Estimates from a network trained on simulations for possibly hypothetical materials.

With ML-HSE06 + SOC, we obtain for Zn0.25Mg0.75S/Hg0.5625Zn0.4375Se on Zn0.6875Cd0.3125S(110) (remark: this method failed a lab check) a valence band offset of Zn0.25Mg0.75S with respect to Hg0.5625Zn0.4375Se of -1.84 eV. With ML-HSE06 + SOC, we obtain for the Al0.5Ga0.5As0.5625P0.4375–AlAs1−xSbx (x = 0.8125) heterointerface (substrate: In0.625Ga0.375As(001)) (remark: this method failed a lab check) a valence band offset of Al0.5Ga0.5As0.5625P0.4375 with respect to AlAs0.1875Sb0.8125 of -0.42 eV. With ML-HSE06 + SOC, we obtain for In0.25Al0.1875Ga0.5625As/In0.4375Al0.125Ga0.4375As on InP(110) (remark: this method failed a lab check) a valence band offset of In0.25Al0.1875Ga0.5625As with respect to In0.4375Al0.125Ga0.4375As of 0.03 eV. With ML-HSE06 + SOC, we obtain for the In0.625Al0.25Ga0.125As–HgxCd1−xS (x = 0.25) heterointerface (substrate: InP(001)) (remark: this method failed a lab check) a valence band offset of In0.625Al0.25Ga0.125As with respect to Hg0.25Cd0.75S of 1.01 eV. With ML-HSE06 + SOC, we obtain for the MgxZn1−xO (x = 0.25)–AlxGa1−xSb (x = 0.5) heterointerface (substrate: AlN(0001)) (remark: this method failed a lab check) a valence band offset of Mg0.25Zn0.75O with respect to Al0.5Ga0.5Sb of -2.01 eV. With ML-HSE06 + SOC, we obtain for the Si1−xGex (x = 0.4375)–Ge heterointerface (substrate: GaAs(110)) (remark: this method failed a lab check) a valence band offset of Si0.5625Ge0.4375 with respect to Ge of -0.36 eV. Calculations on the In0.1875Al0.125Ga0.6875As–Ge heterointerface (substrate: GaAs(110)) with ML-HSE06 + SOC (remark: this method failed a lab check) yield a valence band offset of In0.1875Al0.125Ga0.6875As with respect to Ge of -0.55 eV. With ML-HSE06 + SOC, we obtain for the Ge1−xSnx (x = 0.125)–Cd0.0625Mg0.9375S0.9375Te0.0625 heterointerface (substrate: Ge0.9Sn0.1(001)) (remark: this method failed a lab check) a valence band offset of Ge0.875Sn0.125 with respect to Cd0.0625Mg0.9375S0.9375Te0.0625 of 2.29 eV. With ML-HSE06 + SOC, we obtain for the Si1−xSnx (x = 0.09375)–InAs1−xPx (x = 0.1875) heterointerface (substrate: GaAs(001)) (remark: this method failed a lab check) a valence band offset of Si0.90625Sn0.09375 with respect to InAs0.8125P0.1875 of -0.20 eV. With ML-HSE06 + SOC, we obtain for Al0.375Ga0.625As/Si0.875Ge0.125 on GaAs(001) (remark: this method failed a lab check) a valence band offset of Al0.375Ga0.625As with respect to Si0.875Ge0.125 of -0.18 eV. Calculations on the InP1−xSbx (x = 0.3125)–InxAl1−xAs (x = 0.875) heterointerface (substrate: InP(001)) with ML-HSE06 + SOC (remark: this method failed a lab check) yield a valence band offset of InP0.6875Sb0.3125 with respect to In0.875Al0.125As of 0.28 eV. Calculations on the InxAl1−xN (x = 0.375)–In0.125Al0.375Ga0.5N heterointerface (substrate: AlN(10−10)) with ML-HSE06 + SOC (remark: this method failed a lab check) yield a valence band offset of In0.375Al0.625N with respect to In0.125Al0.375Ga0.5N of 0.15 eV. With ML-HSE06 + SOC, we obtain for the In0.0625Al0.4375Ga0.5N–GaN heterointerface (substrate: Al0.1875Ga0.8125N(0001)) (remark: this method failed a lab check) a valence band offset of In0.0625Al0.4375Ga0.5N with respect to GaN of -0.24 eV. Calculations on In0.1875Al0.5625Ga0.25N/In0.0625Ga0.9375N on GaN(0001) with ML-HSE06 + SOC (remark: this method failed a lab check) yield a valence band offset of In0.1875Al0.5625Ga0.25N with respect to In0.0625Ga0.9375N of -0.24 eV. Calculations on the InxGa1−xP (x = 0.4375)–In0.6875Al0.25Ga0.0625As heterointerface (substrate: Ge(110)) with ML-HSE06 + SOC (remark: this method failed a lab check) yield a valence band offset of In0.4375Ga0.5625P with respect to In0.6875Al0.25Ga0.0625As of -0.64 eV. With ML-HSE06 + SOC, we obtain for the Ge–GaAs1−xPx (x = 0.25) heterointerface (substrate: Al0.4375Ga0.5625As(110)) (remark: this method failed a lab check) a valence band offset of Ge with respect to GaAs0.75P0.25 of 0.67 eV.